crystal	symmetry	method	elastic constant (C11) [GPa]
TiSi2Sn3	#216	ML-r2SCAN	106
CsLiBr2	#15	ML-r²SCAN+rVV10	26